Predictions of a model fitted to DFT for possibly hypothetical materials (not simulated directly).

With ML-r2SCAN+rVV10, we obtain for KTlIn2TeSe3 in P4/mbm (at 300 K) an isotopically pure lattice thermal conductivity of 0.58 W/(m K). Calculations on cubic Tl4Sn3Te8 in P4132 (temperature: 300) with ML-r2SCAN+rVV10 yield a mean lattice thermal conductivity with one isotope of each element at 300 K by the Boltzmann equation in r2SCAN of 0.246 W/(m K). With ML-r2SCAN+rVV10, we obtain for rhombohedral InAsS3 in R3m (at 300 K) an isotopically pure lattice thermal conductivity of 1.64 W/(m K). Calculations on orthorhombic Ho2PtO4 in Cmce (at 300 K) with ML-r²SCAN yield an isotopically pure lattice thermal conductivity of 10.1 W/(m K). Calculations on monoclinic Ca2Ta2O7 in P21 (at 300 K) with ML-r²SCAN yield an isotopically pure lattice thermal conductivity of 2.61 W/(m K). With ML-r²SCAN, we obtain for CdIn2Te4 in I-42m (at 300 K) an isotopically pure lattice thermal conductivity of 3.13 W/(m K). With ML-r²SCAN, we obtain for Rb3MgScH2O5 in Pmmm a mean lattice thermal conductivity with one isotope of each element at 300 K by the Boltzmann equation in r2SCAN of 1.95 W/(m K). With ML-r2SCAN+U, we obtain for orthorhombic CdMoF6 in Pnma (at 300 K) an isotopically pure lattice thermal conductivity of 1.34 W/(m K). Calculations on WTeSe in P63mc with ML-r2SCAN+rVV10 yield a mean lattice thermal conductivity with one isotope of each element at 300 K by the Boltzmann equation in r2SCAN of 24.8 W/(m K). Calculations on tetragonal ordered Mg0.8Cd0.2Te in I-4 with ML-r2SCAN+rVV10 yield a mean lattice thermal conductivity with one isotope of each element at 300 K by the Boltzmann equation in r2SCAN of 6.3 W/(m K). With ML-r²SCAN, we obtain for trigonal Sb2O2Se in P-3m1 a mean lattice thermal conductivity with one isotope of each element at 300 K by the Boltzmann equation in r2SCAN of 2.27 W/(m K). With ML-r2SCAN+U, we obtain for trirutile Cr2MoO6 (at 300 K) an isotopically pure lattice thermal conductivity of 23.3 W/(m K). With ML-r2SCAN+U, we obtain for tetragonal In2MoO5 in P4/m (at 300 K) an isotopically pure lattice thermal conductivity of 4.7 W/(m K). With ML-r2SCAN+rVV10, we obtain for orthorhombic ordered CdSe0.75S0.25 in Pmm2 a mean lattice thermal conductivity with one isotope of each element at 300 K by the Boltzmann equation in r2SCAN of 5.9 W/(m K). Calculations on Zr8Ti7RuO32 in P21212 (at 300 K) with ML-r²SCAN yield an isotopically pure lattice thermal conductivity of 2.77 W/(m K). With ML-r²SCAN, we obtain for Al3CuSb4Te8S3 in P21/c (at 300 K) an isotopically pure lattice thermal conductivity of 0.86 W/(m K). With ML-r²SCAN, we obtain for rhombohedral TlF3 in R-3c (at 300 K) an isotopically pure lattice thermal conductivity of 2.80 W/(m K). Calculations on monoclinic MnAsO4·H2O in C2/c (at 300 K) with ML-r2SCAN+U yield an isotopically pure lattice thermal conductivity of 5.7 W/(m K). Calculations on monoclinic Mo(SeO3)2 in P21/c (at 300 K) with ML-r2SCAN+U yield an isotopically pure lattice thermal conductivity of 2.76 W/(m K). Calculations on trigonal NaNiIO6 in P312 (at 300 K) with ML-r2SCAN+U yield an isotopically pure lattice thermal conductivity of 12.6 W/(m K). With ML-r²SCAN, we obtain for monoclinic Cs2K2Cr2Ga2SbS10 in P21 (at 300 K) an isotopically pure lattice thermal conductivity of 0.58 W/(m K). With ML-r²SCAN, we obtain for triclinic Li12Mo5O20(AsO4) in P1 (at 300 K) an isotopically pure lattice thermal conductivity of 1.70 W/(m K). With ML-r²SCAN, we obtain for Cs2ZnSn in Cmcm (temperature: 300) a mean lattice thermal conductivity with one isotope of each element at 300 K by the Boltzmann equation in r2SCAN of 0.48 W/(m K). Calculations on Ge4TeS3 in P-1 with ML-r2SCAN+rVV10 yield a mean lattice thermal conductivity with one isotope of each element at 300 K by the Boltzmann equation in r2SCAN of 2.89 W/(m K).